Machine-learning estimates, not calculations

P63/mmc MnBi(10-10) on R-3m CuInO2(11-20) was studied in ML-r²SCAN+rVV10 (remark: this method failed a lab check: work of separation), where its separation work equals 1.14 J/m2.

InF3(01-12) with an IrGe4(10-10) overlayer was studied in ML-r²SCAN+rVV10 (remark: this method failed a lab check: work of separation), where its separation work equals 0.91 J/m2.

Within ML-r²SCAN+rVV10, LiCl(100) with a Ta5N6(10-10) overlayer (remark: this method failed a lab check: work of separation) is found to have a separation work of 1.17 J/m2.

Within ML-r²SCAN+rVV10, hexagonal GaN(10-10) with a SnO2(100) overlayer is found to have a separation work of 0.9 J/m2.

HfB2(10-11) with a Ti2O(0001) overlayer was studied in ML-r²SCAN+rVV10, where its separation work equals 4.56 J/m2.

Within ML-r²SCAN+rVV10, Sb2Te3(0001) with a MgPd(110) overlayer (remark: this method failed a lab check: work of separation) is found to have a separation work of 0.98 J/m2.

Within ML-r²SCAN+rVV10, ScPt3(111) with a Cu3Sn(100) overlayer is found to have a separation work of 3.5 J/m2.

LiCoO2(0001) with a TiSi2(010) (Fddd) overlayer was studied in ML-r²SCAN+rVV10 (remark: this method failed a lab check: work of separation), where its separation work equals 0.69 J/m2.

Within ML-r²SCAN+rVV10, Fm-3m CaF2(111) on P-3m1 Tm2O2S(0001) is found to have a separation work of 1.53 J/m2.

Within ML-r²SCAN+rVV10, a Ni(001)/NaCl(001) stack (remark: this method failed a lab check: a work of adhesion's change between two substrates) is found to have an ideal work of separation (W_sep) of 0.56 J/m2.

Within ML-r²SCAN+rVV10, hexagonal CdS(11-20) with a Ta3B2(100) overlayer (remark: this method failed a lab check: work of separation) is found to have a separation work of 2.13 J/m2.

Pm-3m NiAl(110) on P63/mmc Mo2GaC(0001) was studied in ML-r²SCAN+rVV10, where its separation work equals 4.51 J/m2.

HfSe2(0001) with a CaCd2As2(0001) overlayer was studied in ML-r²SCAN+rVV10, where its separation work equals 0.45 J/m2.

SmSI(0001) with a SrBi2Ta2O9(100) overlayer was studied in ML-r²SCAN+rVV10, where its separation work equals 0.27 J/m2.

Within ML-r²SCAN+rVV10, LaNi2(111) with a SrPd5(11-21) overlayer is found to have a separation work of 3.33 J/m2.

Within ML-r²SCAN+rVV10, a CuAu(101)/MoB2(10−14) stack (remark: this method has passed no lab check, and failed one on pairs that react) is found to have an ideal work of separation (W_sep) of 2.78 J/m2.